Machine-learning estimates for materials that may not exist

Pnma CaZrO3(010) on Fd-3m Si(110), fit 2 was studied in ML-r²SCAN+rVV10 (remark: this method failed a lab check), where its interfacial work of separation equals 1.49 J m⁻².